{"formula": "KSc₄InNi₄Sb₂", "sg": "P1̄", "xc": "ML-r²SCAN", "Debye temperature (ΘD) [K]": 300}
{"formula": "CaW₂P₆", "sg": "Immm", "xc": "ML-r²SCAN", "Debye temperature (ΘD) [K]": 417}
{"formula": "SrLiZn2Ni2", "sg": "P-3m1", "xc": "ML-r²SCAN", "Debye temperature (ΘD) [K]": 307}
{"formula": "CrRhPd6", "sg": "P4/mmm", "xc": "ML-r²SCAN", "Debye temperature (ΘD) [K]": 330}
{"formula": "Cd₄MnTe₅", "sg": "I4̄", "xc": "ML-r2SCAN+rVV10", "Debye temperature (ΘD) [K]": 160}
{"formula": "Sr3Sn27Ge2Pd6Pt6", "sg": "R-3m", "xc": "ML-r²SCAN", "Debye temperature (ΘD) [K]": 208}
{"formula": "Pr₃Cr₃SnSe₃Cl₈", "sg": "P2₁/m", "xc": "ML-r2SCAN+rVV10", "Debye temperature (ΘD) [K]": 231}
{"formula": "LuPdP", "sg": "P42/mmc", "xc": "ML-r²SCAN", "Debye temperature (ΘD) [K]": 298}
{"formula": "Ba₄ScAu₃", "sg": "Pmm2", "xc": "ML-r²SCAN", "Debye temperature (ΘD) [K]": 122}
{"formula": "Ti(NH₃)₂C₂O₄", "sg": "C2/c", "xc": "ML-r2SCAN+U+rVV10", "Debye temperature (ΘD) [K]": 356}
{"formula": "ScCu₂Ru₄In", "sg": "R3̄m", "xc": "ML-r²SCAN", "Debye temperature (ΘD) [K]": 334}
{"formula": "BaCu₄SnO(PO₄)₄", "sg": "P42₁2", "xc": "ML-r2SCAN+U", "Debye temperature (ΘD) [K]": 431}
{"formula": "Gd₄Zr₄B₈Cl₇", "sg": "Pbam", "xc": "ML-r²SCAN", "Debye temperature (ΘD) [K]": 320}
{"formula": "CdGeS", "sg": "P3m1", "xc": "ML-r2SCAN+rVV10", "Debye temperature (ΘD) [K]": 225}
{"formula": "Cu₃MgV₄O₁₄", "sg": "P2₁", "xc": "ML-r²SCAN", "Debye temperature (ΘD) [K]": 428}
{"formula": "BaMgPt₂Al", "sg": "I4̄m2", "xc": "ML-r²SCAN", "Debye temperature (ΘD) [K]": 211}
{"formula": "SrCu6F12", "sg": "P3221", "xc": "ML-r²SCAN", "Debye temperature (ΘD) [K]": 284}
{"formula": "Ba₃Pt₂As₄", "sg": "C2/m", "xc": "ML-r2SCAN+rVV10", "Debye temperature (ΘD) [K]": 232}
{"formula": "CaVRhGa₂", "sg": "I4̄m2", "xc": "ML-r²SCAN", "Debye temperature (ΘD) [K]": 308}
{"formula": "Ta7Al13BAu4", "sg": "P3", "xc": "ML-r²SCAN", "Debye temperature (ΘD) [K]": 375}
{"formula": "FeCuNiPd6", "sg": "P4/mmm", "xc": "ML-r²SCAN", "Debye temperature (ΘD) [K]": 334}
{"formula": "Ta₄CoMo", "sg": "F222", "xc": "ML-r²SCAN", "Debye temperature (ΘD) [K]": 319}
{"formula": "TlInAs₂O₇", "sg": "P1̄", "xc": "ML-r²SCAN", "Debye temperature (ΘD) [K]": 276}
{"formula": "ScCu12", "sg": "Imm2", "xc": "ML-r²SCAN", "Debye temperature (ΘD) [K]": 345}